Compound  Symmetry  Method  Spin polarization P of the electric current [%]
Ca5Co3  I4/mcm  ML-r²SCAN  27
Ca2MnIrO6  #12  ML-r2SCAN+U  100